ML estimates (not first-principles results)

We ran ML-r2SCAN meta-GGA on IrZn6 (Cmmm) and found that its resistivity times mean free path along best axis is 11.7 ×10⁻¹⁶ Ω m².